ML estimates (not simulated directly).

Compound  Space group  Functional  Estimated Eg [eV]
In₂SiS₅  C2/m  ML-r²SCAN+rVV10  1.73